These calculated values have been blurred a little, so none is exact

We ran approximate HSE06 on Ni migration by the interstitial mechanism in MgO [Fm-3m] (rock-salt, charge +2, unpaired electrons: 2) and found that its long-range migration barrier (in all three dimensions) is 0.56 eV.

When mobile interstitial Ag with charge +1 in silicon is calculated with approximate r2SCAN, the hopping barrier for long-range diffusion (in all three dimensions) is 0.19 eV.

When the 0 state of the Ge interstitial in hafnon, HfSiO4 is calculated with approximate r2SCAN (remark: The lowest form's or the saddle's largest moves, in the smaller cell and then in HSE06, add up to over 0.8 Å, so HSE06's value is less sure), the migration barrier (along [0 0 1]) is 0.65 eV.

We ran approximate r2SCAN on diffusing Ga interstitials in the +1 charge state in zinc-blende BAs (remark: r2SCAN's barrier changed by -0.38 eV from the smaller supercell to the larger, so it may not be converged in the cell's size; In r2SCAN a form with the displaced host atom further from the guest, or the host further rearranged, lies up to 0.8 eV below the lowest compact form; The lowest form's or the saddle's largest moves, in the smaller cell and then in HSE06, add up to over 0.8 Å, so HSE06's value is less sure) and found that its migration barrier (in all three dimensions) is 0.7 eV.

We ran approximate r2SCAN on Sn in interstitial configuration [+2] in zinc-blende CdTe and found that its activation energy for migration (in all three dimensions) is 0.66 eV.

When interstitial Ta diffusion in YOF [R-3m] (rhombohedral, charge +2, unpaired electrons: 1) is calculated with approximate HSE06 (remark: In r2SCAN the search met a form with two or more host atoms on other elements' sites, 2.2 eV under the path's top), the kinetic barrier to long-range diffusion (within the (0 0 1) plane) is 4.18 eV.

We ran approximate HSE06 on Ta_i carrying total charge +2 in GaP (zinc-blende, unpaired electrons: 3) (remark: If the spin changes on the way, to 1 unpaired electrons, the barrier in r2SCAN could be as low as 1.89 eV; If the spin changes on the way, to 1 unpaired electrons, the barrier in HSE06 could be as low as 2.06 eV) and found that its migration barrier (in all three dimensions) is 2.51 eV.

When Mg atom at an interstitial site [+2] in Al2O3 [R-3c] (corundum) is calculated with approximate r2SCAN, the activation energy for migration (in all three dimensions) is 2.25 eV.